Predictions of a model fitted to DFT for materials that may not exist (not first-principles results).

KAlTe<sub>2</sub> (space group #15) | ML-r2SCAN with spin–orbit coupling | spin splitting of the conduction band 0.0 meV
Be3InAlSe6 (space group R3) | ML-hybrid DFT (HSE06) | optical anisotropy Δn 0.034
MgZr<sub>3</sub>Pt<sub>2</sub> (space group #26) | ML-DFT (r2SCAN) | cohesion energy 5.85 eV/atom
Ce<sub>2</sub>PH<sub>4</sub> (space group #166) | ML-DFT (r2SCAN) | ρλ product along the best axis 55.8 ×10⁻¹⁶ Ω m²
Co<sub>8</sub>Pd<sub>5</sub>Pt<sub>20</sub>Rh<sub>15</sub> (space group #34) | ML-DFT (r2SCAN) | reflectance at a wavelength of 650 nm 73.7 %
Hf<sub>5</sub>CoSn<sub>3</sub> (space group #193) | ML-DFT (r2SCAN) | average sound velocity 2.64 km/s
AgCr<sub>2</sub>Ge<sub>3</sub> (space group #164) | ML-DFT (r2SCAN) | average imaginary part of the interband relative permittivity (800–2500 nm) 29.1
CuInSeS (space group #9), H<sub>i</sub> center, Δμ at the growth limit of lowest defect ΔH<sub>f</sub> | ML-r2SCAN with HSE06 band edges (remark: further charges may be stable) | formation energy E<sub>f</sub> of the defect with charge +1 for a Fermi level at the top of the valence band 0.87 eV